{"formula": "amorphous germanium-arsenic-selenium (6 at.% Ge, 28 at.% As and 66 at.% Se)", "xc": "ML-HSE06", "remark": "a learned potential made the glass", "estimated electronic gap not counting tail states [eV]": 2.27}
{"formula": "a-Si₂₃.₃Y₁₀.₆La₁.₄O₆₄.₇", "xc": "ML-r2SCAN", "remark": "a learned potential made the glass", "estimated band gap E_g including band-tail states [eV]": 4.66}
{"formula": "amorphous gallium-silicon-tellurium (6 at.% Ga, 10 at.% Si and 84 at.% Te)", "xc": "ML-r2SCAN+D3", "remark": "a learned potential made the glass", "estimated electronic gap not counting tail states [eV]": 0.97}
{"formula": "a-Si₁₈.₂Sr₁₁.₉Sc₅.₁Mg₄.₄O₆₀.₄", "xc": "ML-HSE06", "remark": "a learned potential made the glass", "estimated band gap E_g including band-tail states [eV]": 5.51}
{"formula": "amorphous Si41Y36Al23 oxynitride with 20% N", "xc": "ML-r2SCAN", "remark": "a learned potential made the glass", "estimated band gap E_g including band-tail states [eV]": 3.68}
{"formula": "amorphous As49Ga8Te13Se30", "xc": "ML-HSE06", "remark": "a learned potential made the glass", "estimated electronic gap not counting tail states [eV]": 1.73}
{"formula": "a-Si₃₀.₅Sc₃.₄O₆₆.₁", "xc": "ML-HSE06", "remark": "a learned potential made the glass", "estimated band gap E_g including band-tail states [eV]": 6.09}
{"formula": "amorphous gallium-germanium-arsenic-sulfur (7 at.% Ga, 11 at.% Ge, 29 at.% As and 53 at.% S)", "xc": "ML-r2SCAN+D3", "remark": "a learned potential made the glass", "estimated electronic gap not counting tail states [eV]": 1.90}
{"formula": "amorphous Si64Al24Mg12 oxide", "xc": "ML-HSE06", "remark": "a learned potential made the glass", "estimated band gap E_g including band-tail states [eV]": 5.72}
{"formula": "amorphous silicon-sulfur (44 at.% Si and 56 at.% S)", "xc": "ML-r2SCAN+D3", "remark": "a learned potential made the glass", "estimated electronic gap not counting tail states [eV]": 2.51}
{"formula": "amorphous germanium-arsenic-antimony-tellurium-selenium (18 at.% Ge, 21 at.% As, 28 at.% Sb, 14 at.% Te and 19 at.% Se)", "xc": "ML-r2SCAN+D3", "remark": "a learned potential made the glass", "estimated electronic gap not counting tail states [eV]": 1.11}
{"formula": "amorphous germanium-antimony-tellurium (15 at.% Ge, 27 at.% Sb and 58 at.% Te)", "xc": "ML-HSE06", "remark": "a learned potential made the glass", "estimated electronic gap not counting tail states [eV]": 1.21}
{"formula": "a-Si₂₅.₉Al₆.₅Ta₁.₇O₆₅.₉", "xc": "ML-HSE06", "remark": "a learned potential made the glass", "estimated band gap E_g including band-tail states [eV]": 5.59}
{"formula": "amorphous Ge17As11S47Te25", "xc": "ML-HSE06", "remark": "a learned potential made the glass", "estimated electronic gap not counting tail states [eV]": 2.11}
{"formula": "a-Si₂₄.₄Sc₁₄.₄O₄₂.₈N₁₈.₄", "xc": "ML-r2SCAN", "remark": "a learned potential made the glass", "estimated band gap E_g including band-tail states [eV]": 3.20}
{"formula": "amorphous silicon-antimony-tellurium-selenium (11 at.% Si, 3 at.% Sb, 15 at.% Te and 71 at.% Se)", "xc": "ML-r2SCAN+D3", "remark": "a learned potential made the glass", "estimated electronic gap not counting tail states [eV]": 1.41}